Properties predicted by machine learning for materials that may not exist:

We ran ML-DFT-r2SCAN on LuOF in R$\bar{3}$m and found that its m$_{h}$ is 2.8 mₑ.
When Rb$_{3}$Bi$_{2}$(AsO$_{4}$)$_{3}$ in C2/c is calculated with ML-DFT-r2SCAN, the m$_{h}$ is 6 mₑ.
We ran ML-DFT-r2SCAN on ScSi$_{2}$TaO$_{8}$ in I$\bar{4}$m2 and found that its m$_{h}$ is 2.6 mₑ.
When Zn$_{2}$NF in I$\bar{4}$2d is calculated with ML-DFT-r2SCAN, the m$_{h}$ is 2.5 mₑ.
When Sc2SiSe5 in P63/mmc is calculated with ML-r²SCAN+rVV10, the m$_{h}$ is 1.0 mₑ.
When copper manganese oxide (CuMnO$_{3}$) in P$\bar{1}$ is calculated with ML-r²SCAN+U, the m$_{h}$ is 3 mₑ.
We ran ML-r²SCAN+rVV10 on Li$_{2}$HfTeO$_{6}$ in R3 and found that its m$_{h}$ is 4 mₑ.
When potassium lanthanum molybdenum oxide (KLaMo$_{2}$O$_{8}$) in P2/c is calculated with ML-DFT-r2SCAN, the m$_{h}$ is 4 mₑ.